Learned estimates of DFT results for possibly hypothetical materials (not calculations):

crystal; method; remark; work of interfacial separation per unit area [J/m^2]
Ca(111) on MgSiN2(010) (β-NaFeO2 structure); ML-r²SCAN+rVV10; this method failed a lab check; 1.68
Sn(100) in contact with TiAl-terminated Ti3AlC(001); ML-r²SCAN+rVV10; this method failed a lab check; 2.04
Pd(001) on Ta2C(01−12) (anti-CdI2 structure); ML-r²SCAN+rVV10; this method failed a lab check; 4.65
Pt3Sn(111) in contact with SnO2(101); ML-r²SCAN+rVV10; this method failed a lab check; 1.70
Sn(100) in contact with ReO3(110); ML-r²SCAN+rVV10; this method failed a lab check; 0.63
Pb(001) on HfSiO4(101) (zircon structure); ML-r²SCAN+rVV10; this method failed a lab check; 0.63
Pb(001) in contact with Ca-terminated CaZrO3(010); ML-r²SCAN+rVV10; this method failed a lab check; 0.52
CuZn(110) in contact with MgSiN2(100); ML-r²SCAN+rVV10; this method failed a lab check; 1.77